# Properties predicted by machine learning for materials that may not exist

TaGe6Al7Sb6As7N (space group R3) was studied in ML-HSE06 hybrid DFT, where its predicted band gap equals 0.7 eV.
SnIn2Ca5Te8 (space group P-3m1) was studied in ML-HSE06 hybrid DFT, where its predicted band gap equals 0.5 eV.
V3Te2Se2 (space group C2/m) was studied in ML-HSE06 hybrid DFT, where its predicted band gap equals 0.2 eV.
Ru4Zr3Sc (space group Pmmm) was studied in ML-HSE06 hybrid DFT, where its predicted band gap equals 0.0 eV.
Within ML-HSE06 hybrid DFT, Ag3TaPo4 (space group P-43m) is found to have a predicted band gap of 1.5 eV.
Within ML-HSE06 hybrid DFT, W2Co6InO11F9 (space group P21/c) is found to have a predicted band gap of 2.3 eV.
Within ML-HSE06 hybrid DFT, ZnGa2GeN4 (space group Pmn21) is found to have a predicted band gap of 3.2 eV.
IrAsS (space group Pbca) was studied in ML-HSE06+D3, where its predicted band gap equals 2.3 eV.
Within ML-HSE06 hybrid DFT, GeI3 (space group Pnma) is found to have a predicted band gap of 2.7 eV.
PdRb2Cu3O6 (space group C2/m) was studied in ML-HSE06 hybrid DFT, where its predicted band gap equals 2.3 eV.
Within ML-HSE06 hybrid DFT, Ti2K2O5 (space group Aem2) is found to have a predicted band gap of 4.4 eV.
Within ML-HSE06 hybrid DFT, CoBi2S4 (space group Fd-3m) is found to have a predicted band gap of 1.9 eV.
Within ML-HSE06 hybrid DFT, Na3NpF6 (space group P21/c) is found to have a predicted band gap of 3.4 eV.
IrCu3O5 (space group P21) was studied in ML-HSE06 hybrid DFT, where its predicted band gap equals 0.9 eV.
Within ML-HSE06 hybrid DFT, ZrSnF8 (space group P42/m) is found to have a predicted band gap of 7.0 eV.
Within ML-HSE06 hybrid DFT, Y2CoVN4 (space group P21/c) is found to have a predicted band gap of 1.0 eV.